Values estimated by a neural network for known or invented materials:

## Ni₂Si contact on Ga₂AsSb (110)
ML-DFT-r2SCAN results
specific interface energy γi: 1.2 J m-2

## Ba2MnB6O12 (space group R-3)
ML-r2SCAN+U results
bulk modulus K: 66 GPa